Estimates, from a fitted model

Columns: ML-estimated static dielectric constant; ML-estimated θ_D [K]; ML-estimated highest phonon frequency [cm⁻¹]; ML-estimated thermal conductivity [W m⁻¹ K⁻¹]; ML-estimated formation enthalpy [eV/atom]
hexagonal SrSn(GeO3)3 (P-6c2) is 8.5, 420, 918, 2.79, -2.18
Be0.67Mg0.33O is 8.6, 1000, 888, 30.4, -3.12
BaTe0.98Sn0.02Si3O9 is 8.3, 410, 1071, 1.70, -2.73
KTlS2O8 is 8.9, 260, 1219, 1.89, -1.53
Sr5Ta3.02Nb0.98O15 is 33.6, 400, 907, 1.47, -3.30
LuTaS4 is 18.2, 220, 396, 2.25, -1.56
Ba2Ho0.2Y0.8SbLu0.018O6.036 is 19.6, 460, 760, 3.14, -3.05
Ca2Cu3O5 is 13.1, 390, 617, 5.4, -1.77